Machine-learning estimates, not calculations

compound; symmetry; case; method; result
m-hafnium dioxide; -; K–P defect pair (KHf–PHf); ML-estimated DFT-HSE06; binding energy (positive if they attract) (K_Hf(-1) + P_Hf(+1) → K_Hf–P_Hf(0)) 1.76 eV
monoclinic zirconium oxide; P2_1/c; Ta–Ta defect pair (TaZr–TaZr); ML-predicted DFT-HSE06; binding energy (positive if they attract) (Fermi level at the conduction band's bottom) 0.18 eV